Estimated by a model fitted to DFT

With ML-HSE06, we obtain for the Be–N complex (Be_Hf–N_i) in monoclinic HfO2 a pair binding energy (neutral pair from neutral constituents, energy cost of separating the pair) of 4.81 eV.
With ML-HSE06, we obtain for the Bi–Pd complex (Bi_Si–Pd_Si) in 4H-SiC (P63mc) a pair binding energy (Bi_Si^+ + Pd_Si^- -> (Bi_Si–Pd_Si)^0, energy cost of separating the pair) of 0.47 eV.
Calculations on the Cu–O complex (Cu_i–O_i) in wurtzite GaN with ML-predicted HSE06 (remark: shallow levels aren't counted) yield a trap level E_t − E_v (+/-) of 2.18 eV.